Q: What does ML-HSE06 hybrid DFT give for LiScGeS4 (space group P4122)?
A: The estimated band-gap energy is 1.61 eV.

Q: What does ML-r2SCAN+rVV10 with HSE06 band edges give for Pt3Sn(111) bonded to spinel-type ZnGa2O4(001)?
A: The n-type Schottky barrier height is 1.52 eV.